These calculated values have been blurred a little, so none is exact

We ran approximate HSE06 on silicon in place of one hafnium atom next to a H_i interstitial in polar orthorhombic HfO2 and found that its complex binding energy for total charge +1 is 0.9 eV. When a nearest-neighbor pair of a Mg_Si substitution and a fluorine atom occupying a carbon site in 4H-SiC is calculated with approximate HSE06, the binding energy (positive if they attract) (F_C(+3) + Mg_Si(-2) → F_C–Mg_Si(+1)) is 4.59 eV.